{"formula": "La2Pt3Ca", "sg": "No. 194", "xc": "ML-r²SCAN", "unscreened Drude plasma frequency ħω_p [eV]": 3.02}
{"formula": "Zr3RhSn", "sg": "No. 69", "xc": "ML-r²SCAN", "unscreened Drude plasma frequency ħω_p [eV]": 2.81}
{"formula": "La3Y2Al5Zn5Fe2Pt3", "sg": "P1", "xc": "ML-r²SCAN", "unscreened Drude plasma frequency ħω_p [eV]": 2.18}
{"formula": "SrCaPd5P2", "sg": "No. 123", "xc": "ML-r²SCAN", "unscreened Drude plasma frequency ħω_p [eV]": 3.43}
{"formula": "Ca4In2Ga3Ge3Rh8", "sg": "P-4m2", "xc": "ML-r²SCAN", "unscreened Drude plasma frequency ħω_p [eV]": 3.64}
{"formula": "Ti2WSi6", "sg": "No. 180", "xc": "ML-r²SCAN", "unscreened Drude plasma frequency ħω_p [eV]": 3.43}
{"formula": "La12Si4P3Ir2S3", "sg": "No. 51", "xc": "ML-r²SCAN+rVV10", "unscreened Drude plasma frequency ħω_p [eV]": 1.73}
{"formula": "Mg2Ag3Au3", "sg": "No. 71", "xc": "ML-r²SCAN", "unscreened Drude plasma frequency ħω_p [eV]": 7.29}
{"formula": "Y5Pd6Sn6", "sg": "No. 229", "xc": "ML-r²SCAN", "unscreened Drude plasma frequency ħω_p [eV]": 2.80}
{"formula": "Zr5Si", "sg": "I4/mcm", "xc": "ML-r²SCAN", "unscreened Drude plasma frequency ħω_p [eV]": 2.93}
{"formula": "Sr3Zn8Ga3", "sg": "No. 187", "xc": "ML-r²SCAN", "unscreened Drude plasma frequency ħω_p [eV]": 4.15}
{"formula": "Ba2TiSe3", "sg": "No. 164", "xc": "ML-r²SCAN+rVV10", "unscreened Drude plasma frequency ħω_p [eV]": 1.54}
{"formula": "ScZr2Ga6", "sg": "No. 191", "xc": "ML-r²SCAN", "unscreened Drude plasma frequency ħω_p [eV]": 4.02}
{"formula": "Sr3Mg7Ag2", "sg": "No. 166", "xc": "ML-r²SCAN", "unscreened Drude plasma frequency ħω_p [eV]": 4.31}
{"formula": "PaSc3Ru3", "sg": "No. 160", "xc": "ML-r²SCAN", "unscreened Drude plasma frequency ħω_p [eV]": 2.71}
{"formula": "Hf4Mg3Zr6In2", "sg": "No. 166", "xc": "ML-r²SCAN", "unscreened Drude plasma frequency ħω_p [eV]": 2.43}